Estimates for ideal, clean interfaces

Compound & Theory & Remark & Work of separation W_sep [J/m^2] \\
\hline
P-31c Ti3O(10-10) on Cmc21 Si2N2O(110) & ML-predicted r²SCAN+rVV10 & this method failed a lab check: work of separation & 3.3 \\
P-3m1 MgI2(0001) on Fm-3m LiI(110) & ML-predicted r²SCAN+rVV10 & - & 0.1 \\
Fm-3m Co2FeGa(100) on P63/mmc Hf(0001) & ML-predicted r²SCAN+rVV10 & - & 4.9 \\
TiO(001) [C2/m]/Cr(100) [Im-3m] stack & ML-predicted r²SCAN+rVV10 & - & 2.2 \\
MnSb(10-10) [P63/mmc]/PdGe(111) [Pnma] stack & ML-predicted r²SCAN+rVV10 & - & 1.7 \\
Pbcn Rh2O3(100) on I-42d CdSnP2(100) & ML-predicted r²SCAN+rVV10 & - & 1.4 \\
TiGa3(112) [I4/mmm]/Mo(110) [Im-3m] stack & ML-predicted r²SCAN+rVV10 & - & 4.4 \\
CuAl2(211) [I4/mcm]/RuAl(110) [Pm-3m] stack & ML-predicted r²SCAN+rVV10 & - & 4.2 \\
SrPd2(100) [Fd-3m]/TmMg(110) [Pm-3m] stack & ML-predicted r²SCAN+rVV10 & - & 2.7 \\
PdSi(111) [Pnma]/CdSe(110) [F-43m] stack & ML-predicted r²SCAN+rVV10 & this method failed a lab check: work of separation & 1 \\
BN(110) [F-43m]/MgH2(110) [P42/mnm] stack & ML-predicted r²SCAN+rVV10 & - & 1.6 \\
Fe(110) on TiAl-ended Ti3AlN(111) (antiperovskite structure) & ML-predicted r²SCAN+rVV10 & this method has passed no lab check, and failed one on pairs that react & 4.8 \\
Fm-3m ThGe(100) on P4/nmm AcOBr(001) & ML-predicted r²SCAN+rVV10 & this method failed a lab check: work of separation & 0.6 \\
CuAl(10-1) [C2/m]/TeO3(0001) [R-3c] stack & ML-predicted r²SCAN+rVV10 & this method failed a lab check: work of separation & 4.8 \\
ZrGe2(001) [Cmcm]/BeF2(10-11) [P3121] stack & ML-predicted r²SCAN+rVV10 & this method failed a lab check: work of separation & 0.6 \\
SrIn2O4(100) [Pnma]/B4C(010) [Cm] stack & ML-predicted r²SCAN+rVV10 & - & 3.5 \\
ScPt3(111) [Pm-3m]/TaN(11-20) [P-62m] stack & ML-predicted r²SCAN+rVV10 & - & 2.3 \\
HfTe3(001) [P21/m]/V3B4(001) [Immm] stack & ML-predicted r²SCAN+rVV10 & - & 2.2 \\
Ta2GaC(0001) [P63/mmc]/K2Pt(110) [Fm-3m] stack & ML-predicted r²SCAN+rVV10 & this method failed a lab check: work of separation & 2 \\
ErMg(110) [Pm-3m]/Cu3TaS4(100) [P-43m] stack & ML-predicted r²SCAN+rVV10 & this method failed a lab check: work of separation & 2 \\
LaPt2(111) [Fd-3m]/Pd2Si(11-21) [P-62m] stack & ML-predicted r²SCAN+rVV10 & - & 3 \\
ZrTe(11-20) [P-6m2]/Ca(111) [Fm-3m] stack & ML-predicted r²SCAN+rVV10 & - & 1.5 \\
LaCu2(10-11) [P6/mmm]/YB4(100) [P4/mbm] stack & ML-predicted r²SCAN+rVV10 & - & 2.4 \\
RuAl(110) coating on B-terminated aluminium diboride-type NbB2(0001) & ML-predicted r²SCAN+rVV10 & this method has passed no lab check, and failed one on pairs that react & 4.3 \\
SrRuO3(010) [Pnma]/NaTmS2(10-14) [R-3m] stack & ML-predicted r²SCAN+rVV10 & this method failed a lab check: work of separation & 2 \\
TaAs(001) [I41md]/Fe2B(001) [I4/mcm] stack & ML-predicted r²SCAN+rVV10 & - & 3.8 \\
PdCoO2(0001) [R-3m]/LaMg3(100) [Fm-3m] stack & ML-predicted r²SCAN+rVV10 & - & 4.9 \\
P63/m Ba4Ta2O9(10-10) on Fddd InOF(101) & ML-predicted r²SCAN+rVV10 & - & 0.7 \\
Ti3AlC2(0001) [P63/mmc]/NbB2(10-11) [P6/mmm] stack & ML-predicted r²SCAN+rVV10 & - & 4.4 \\
TiAl3(112) [I4/mmm]/Co2B(211) [I4/mcm] stack & ML-predicted r²SCAN+rVV10 & - & 4.1 \\
VRh3(110) [Pm-3m]/LaCu2(10-11) [P6/mmm] stack & ML-predicted r²SCAN+rVV10 & - & 3.6 \\
Ti2AlC(0001) [P63/mmc]/ScSi(001) [Cmcm] stack & ML-predicted r²SCAN+rVV10 & - & 3.2 \\